Rough figures, taken from calculations and perturbed at random

When the N vacancy paired with Zn occupying one Ga site at nearest-neighbour distance in wurtzite GaN is calculated with approximate HSE06, the E_B (neutral) is 3.95 eV.
We ran approximate HSE06 on Cl at a site normally held by O and Hf at a site normally held by Zr on neighbouring sites in monoclinic ZrO2 in P21/c and found that its fixed-charge binding energy for Cl_O(0) + Hf_Zr(0) → Cl_O–Hf_Zr(0) is -0.01 eV.
We ran approximate HSE06 on a complex of a vacancy left by a missing O atom and the Ge-on-Ga substitution at nearest-neighbour separation in β-Ga2O3 and found that its complex binding energy for total charge +1 is 0.32 eV.
When Be on In's site next to interstitial H in zinc-blende InP is calculated with approximate HSE06, the energy lowering upon pairing, Be_In(-1) + H_i(+1) → Be_In–H_i(0) is 0.96 eV.